Estimates, from a fitted model

# ML-estimated electron work function [eV]; ML-estimated formation enthalpy [eV/atom]; ML-estimated thermal conductivity [W/m·K]; ML-estimated characteristic Debye temperature [K]
Hf₀.₃Sc₀.₇ (P6₃/mmc, hexagonal): 3.44, -0.09, 11.1, 281
Y₂Si: 2.87, -0.72, 4.55, 340
Ru₀.₃₁Rh₀.₆₉: 5.32, 0.00, 112, 506
HfS₁.₄Se₀.₆: 5.37, -1.70, 5.7, 217
AgBi(FS₃)₂: 5.33, -0.57, 0.68, 195
SrTe₅: 4.73, -0.60, 4.73, 149
Fe3PbO (Pm-3m): 4.06, -0.35, 5.8, 261
F: 6.54, -0.22, 2.33, 157